Machine-learning estimates, not calculations

crystal & symmetry & system & theory & remark & result \\
\hline
monoclinic hafnium oxide & - & defect pair of interstitial Co and Hf-site C (Co$_{\mathrm{i}}$–C$_{\mathrm{Hf}}$) & estimated hybrid DFT (HSE06) & - & complex binding energy (neutral defects, > 0 is attractive) 2.24 eV \\
α-quartz silica & - & defect pair of interstitial K and Si-site Ca (K$_{\mathrm{i}}$–Ca$_{\mathrm{Si}}$) & ML-predicted hybrid DFT (HSE06) & shallow levels aren't counted & charge-state transition level (0/-1) referenced to the VBM 2.28 eV \\
wurtzite zinc oxide & - & defect pair of O-site S and O-site P (SO–PO) & ML-predicted hybrid DFT (HSE06) & shallow levels aren't counted & charge-state transition level (+3/+1) referenced to the VBM 0.45 eV \\
4H-SiC & P63mc & B on C's site next to N on Si's site & estimated hybrid DFT (HSE06) & - & complex binding energy (B$_{\mathrm{C}}$′ + N$_{\mathrm{Si}}^{•}$ → (B$_{\mathrm{C}}$–N$_{\mathrm{Si}}$)$^{×}$, > 0 is attractive) 2.05 eV \\
diamond cubic silicon & - & defect pair of interstitial Ni and a substitutional S dopant (Ni$_{\mathrm{i}}$–S$_{\mathrm{Si}}$) & ML-hybrid DFT (HSE06) & shallow levels aren't counted & charge-state transition level (+1/0) referenced to the VBM 0.68 eV \\
monoclinic ZrO2 & P21/c & Ba on Zr's site next to interstitial Cl & ML-estimated hybrid DFT (HSE06) & - & complex binding energy (Ba$_{\mathrm{Zr}}^{×}$ + Cl$_{\mathrm{i}}^{•}$ → (Ba$_{\mathrm{Zr}}$–Cl$_{\mathrm{i}}$)$^{•}$, > 0 is attractive) 1.02 eV \\
beta-Si3N4 & P63/m & Nb on Si's site next to Ti on Si's site & ML-estimated hybrid DFT (HSE06) & - & complex binding energy (Nb$_{\mathrm{Si}}^{×}$ + Ti$_{\mathrm{Si}}^{×}$ → (Nb$_{\mathrm{Si}}$–Ti$_{\mathrm{Si}}$)$^{×}$, > 0 is attractive) 0.61 eV \\
alumina & R-3c & Vac$_{\mathrm{Al}}$-mediated Ta$_{\mathrm{Al}}$ diffusion, corundum, q = -2 & ML-estimated hybrid DFT (HSE06) & - & migration barrier 2.67 eV \\
cubic gallium arsenide & - & defect pair of interstitial C and As-site Cl (C$_{\mathrm{i}}$–Cl$_{\mathrm{As}}$) & ML-estimated hybrid DFT (HSE06) & shallow levels aren't counted & charge-state transition level (+2/+1) under the CBM 0.99 eV \\
wurtzite gallium nitride & P6$_{3}$mc & defect pair of interstitial Na and Ga-site Sc (Na$_{\mathrm{i}}$–Sc$_{\mathrm{Ga}}$) & surrogate hybrid DFT (HSE06) & - & complex binding energy (Sc$_{\mathrm{Ga}}^{×}$ + Na$_{\mathrm{i}}^{•}$ → (Sc$_{\mathrm{Ga}}$–Na$_{\mathrm{i}}$)$^{•}$, > 0 is attractive) 0.11 eV \\